amorphous Al43Si35Y22 oxide by ML-r2SCAN (remark: a learned potential made the glass) => formation energy E_f -3.2 eV per atom
C2/m Nb2Se(100) on Cmce LaOS(111), fit 2 by ML-r2SCAN+rVV10 with HSE06 band edges (remark: this method failed a lab check) => electron barrier height 1.5 eV
VFe on Ge(001) by ML-r2SCAN with HSE06 band edges (remark: this method failed a lab check) => electron barrier height 0.5 eV
Al0.875In0.125As/Si0.0625Ge0.875Sn0.0625 heterojunction, pseudomorphic on Si0.5Ge0.5(001) by ML-HSE06 + spin-orbit coupling (remark: this method failed a lab check) => hole barrier from In0.125Al0.875As into Si0.0625Ge0.875Sn0.0625 -1.1 eV
glassy W0.82Si0.18 by ML-r2SCAN (remark: a learned potential made the glass) => density ρ 16.5 g/cm^3
calcium disulfide (CaS2) [I4/mmm, #139] by ML-HSE06 => high-frequency dielectric constant ε∞ 5.2
VNi2 in contact with gallium phosphide (100) by ML-r2SCAN => interfacial energy σ 0.5 J m⁻²
RuMnC5(110) surface [Cmmm, #65] by ML-RPBE => DFT-RPBE adsorption energy E_ads of H 0.0 eV
Co2MnSnTe2Se2 [C2, #5], at 300 K by ML-r2SCAN+rVV10 => lattice thermal conductivity κl in the absence of isotopic disorder 3 W m-1 K-1
sodium sulfide (Na2S) [Fm-3m, #225], Na-site Ce (Ce_Na), in the growth that favours it most by ML-r2SCAN with HSE06 band edges (remark: further charges may be stable) => midgap formation energy 0.0 eV
Ra2PdF8 [C2/m, #12] by ML-r2SCAN+U => effective mass of a hole (m*h) 9 mₑ
LaCu5P3 [Cmcm, #63] by ML-r2SCAN => Drude plasma energy ħΩ_p 3.0 eV
silicon calcium oxynitride glass (Ca/(Si+Ca) = 0.18, N/(N+O) = 0.14) by ML-r2SCAN+rVV10 (remark: a learned potential made the glass) => density ρ 2.5 g/cm^3
Cs2GeF6 [P-3m1], (01-11) surface by ML-r2SCAN => surface energy γ 0.2 J m⁻²
KPdFe(CO4)2 [P21/c, #14] by ML-r2SCAN+U => shear modulus G 36 GPa
Hf4ZnIn10Al [P63/mmc, #194] by ML-r2SCAN+rVV10 => E_form -0.2 eV per atom
amorphous Mo72La28 oxide by ML-r2SCAN+rVV10 (remark: a learned potential made the glass) => ΔEf -2.7 eV per atom
C6H8N12Zn [P-1] by ML-HSE06 => predicted electronic band gap 4.7 eV
Al0.41Ta0.31Sr0.2Ti0.08O1.75 glass by ML-r2SCAN (remark: a learned potential made the glass) => predicted Eg (with band tails) 3.7 eV
CaAgAlF6 [P-31c, #163] by ML-r2SCAN => effective mass of electrons 0.6 mₑ
Rb2Lu12C9N2 [P1] by ML-r2SCAN => bulk modulus 71 GPa
amorphous Ge28Si33S34Se5 by an ML model of a learned potential => density ρ 3.0 g/cm^3
ZrRuSi in contact with zinc telluride (110) by ML-r2SCAN with HSE06 band edges (remark: this method failed a lab check) => electron barrier height 1.0 eV
Ba2Ge [Pnma], As on Ge's site, in the growth that favours it most by ML-r2SCAN with HSE06 band edges (remark: further charges may be stable) => midgap formation energy -0.1 eV